These notes report only estimates from a machine-learned model of what the named methods would give, not calculations or measurements. Some random noise has been added.

Note on quartz-structured SiO2 (0001) covered first with magnesium at a coverage of 3/4 ML and then with Pt3Sn (111) (remark: this method failed a lab check: a work of adhesion's change between two substrates): work of separation (relaxed separated slabs minus the joined interface, per unit area, with the impurity on its preferred side) with estimated r²SCAN+rVV10 is about 0.5 J m⁻².
Within estimated r2SCAN, the best-site segregation energy (interface minus semiconductor interior) for the Ag3Sn/Ge (100) heterointerface hosting interstitial chromium (remark: an idealized interface) comes to -1.16 eV.
If estimated r2SCAN is used for sulfur at an interstitial site at the interface of Si (111) with an overlayer of Cd (hcp) (remark: an idealized interface), the resulting dopant segregation energy (best interface site relative to the semiconductor interior, negative if the interface is preferred) is -3.10 eV.
Density functional theory with estimated HSE06 puts the binding energy of the complex (neutral defects, isolated defects minus complex) for a complex of an As-for-Ge substitution and a S-for-Ge substitution in zinc-blende SiGe (F-43m, cubic, chemically ordered alloy) at 0.1 eV.
We consider one silver atom in an interstitial position held at a cluster of three Te substituted next to a vacancy in diamond-cubic Ge, for which the estimated HSE06 interstitial binding energy (relative to the existing neutral cluster and a distant neutral interstitial, positive if bound) is about 1.8 eV.
The estimated HSE06 data give the complex binding energy (neutral pair from neutral constituents, energy released on pairing) for substitutional Br on the N site next to substitutional Zn on the Al site in AlN as 5.90 eV.
The value we adopt for the estimated HSE06 binding energy (positive if they attract) (between neutral defects) of an As atom occupying an O lattice site paired with B at an interstitial site in hexagonal La2O3 is 4.9 eV.
The predicted interface segregation energy for a single sulfur atom replacing Si at the interface between Eu and Si (100) (remark: an idealized interface), using estimated r2SCAN, is -9.4 eV.
